perovskite LaTaON2 (Imma) / ML-HSE / estimated band gap 1.63 eV
cubic CrMn2Ru (Fm-3m) / ML-r²SCAN / plasma frequency 3.74 eV
SiSn4B2Ir7 (P63/m) / ML-r²SCAN / bulk modulus 206 GPa
HfSi2 deposited on 6H-SiC(000-1) / ML-r²SCAN / interface energy 1.72 J/m²
orthorhombic Cs2BaU2Ga12O26 (Immm) / ML-r²SCAN / electronic permittivity 3.53
Fm-3m KBr(110) on Pm-3m BaZrO3(100) / ML-r2SCAN+rVV10 (remark: this method failed a lab check) / work of separation 0.53 J/m²
orthorhombic Zn2SnO4(001) [spinel (100)] grown on rhombohedral Sr3P2O8(0001) / ML-r2SCAN+rVV10 (remark: this method failed a lab check) / work of separation 1.04 J/m²
Ca2CuZn (Amm2) / ML-r²SCAN / shear modulus 15.9 GPa